{"compound": "Na₂BaPa₂O₇ (sodium barium protactinium oxide)", "space_group": "I4/mmm, tetragonal", "method": "ML-DFT (r2SCAN)", "hole effective mass mp* [m₀]": 1.75}
{"compound": "Li4UO5", "space_group": "P1", "method": "ML-DFT (r2SCAN)", "hole effective mass mp* [m₀]": 4.1}
{"compound": "Rb6LaInI12O36", "space_group": "P-1", "method": "ML-DFT (r2SCAN)", "hole effective mass mp* [m₀]": 9.1}
{"compound": "Li₃Sc₃TiSe₈ (lithium scandium titanium selenide)", "space_group": "R3̄m, rhombohedral", "method": "ML-DFT (r2SCAN)", "hole effective mass mp* [m₀]": 0.48}
{"compound": "Cs₃Ta₂S₁₁ (cesium tantalum sulfide)", "space_group": "P2₁/c, monoclinic", "method": "ML-r2SCAN+rVV10", "hole effective mass mp* [m₀]": 10.4}
{"compound": "PrEr₃S₆ (praseodymium erbium sulfide)", "space_group": "P2₁/m, monoclinic", "method": "ML-DFT (r2SCAN)", "hole effective mass mp* [m₀]": 0.73}
{"compound": "NiSn₂O₅ (nickel tin oxide)", "space_group": "Cc, monoclinic", "method": "ML-r2SCAN+U", "hole effective mass mp* [m₀]": 6.3}
{"compound": "Li4CuTeO6", "space_group": "C2", "method": "ML-DFT (r2SCAN)", "hole effective mass mp* [m₀]": 11.9}
{"compound": "InGaGeAs₂", "space_group": "Imm2, orthorhombic", "method": "ML-r2SCAN+rVV10", "hole effective mass mp* [m₀]": 0.288}
{"compound": "NH₄(HF)₇F", "space_group": "P2₁/c, monoclinic", "method": "ML-DFT (r2SCAN)", "hole effective mass mp* [m₀]": 24.5}
{"compound": "ZnGeF₆", "space_group": "P3̄1c, trigonal", "method": "ML-DFT (r2SCAN)", "hole effective mass mp* [m₀]": 7.6}
{"compound": "C₁₀H₁₅F₂Cl₃O", "space_group": "P2₁, monoclinic", "method": "ML-r2SCAN+rVV10", "hole effective mass mp* [m₀]": 14.7}
{"compound": "AgSrYS3", "space_group": "C2/m", "method": "ML-DFT (r2SCAN)", "hole effective mass mp* [m₀]": 0.65}
{"compound": "Lu₂Sc₃Ti₃Cr₃Cu₂O₂₁", "space_group": "C2/c, monoclinic", "method": "ML-r2SCAN+U", "hole effective mass mp* [m₀]": 6.7}
{"compound": "S₁₂H₁₄Cl₂", "space_group": "P2₁/c, monoclinic", "method": "ML-r2SCAN+rVV10", "hole effective mass mp* [m₀]": 5.1}
{"compound": "C14H20P2O4", "space_group": "C2/c", "method": "ML-r2SCAN+rVV10", "hole effective mass mp* [m₀]": 6.9}
{"compound": "C₇H₂BrF₄BaO", "space_group": "P1̄, triclinic", "method": "ML-r2SCAN+rVV10", "hole effective mass mp* [m₀]": 5.5}
{"compound": "SrAlF₅ (strontium aluminum fluoride)", "space_group": "P2₁2₁2₁, orthorhombic", "method": "ML-DFT (r2SCAN)", "hole effective mass mp* [m₀]": 16.9}
{"compound": "AgP₂O₆", "space_group": "Cmcm, orthorhombic", "method": "ML-DFT (r2SCAN)", "hole effective mass mp* [m₀]": 1.95}
{"compound": "Rb₂Tl₂PbBr₆ (rubidium thallium lead bromide)", "space_group": "C2/m, monoclinic", "method": "ML-r2SCAN+rVV10", "hole effective mass mp* [m₀]": 1.70}
{"compound": "Sr3CaNi2W2O12", "space_group": "P1", "method": "ML-r2SCAN+U", "hole effective mass mp* [m₀]": 4.2}
{"compound": "C₁₀H₈AgClN₂", "space_group": "Cmcm, orthorhombic", "method": "ML-r2SCAN+rVV10", "hole effective mass mp* [m₀]": 3.5}
{"compound": "AgLaSe₂ (silver lanthanum selenide)", "space_group": "P4̄2₁m, tetragonal", "method": "ML-DFT (r2SCAN)", "hole effective mass mp* [m₀]": 0.78}
{"compound": "Cs3ZnOF5", "space_group": "I4mm", "method": "ML-r2SCAN+U", "hole effective mass mp* [m₀]": 9.6}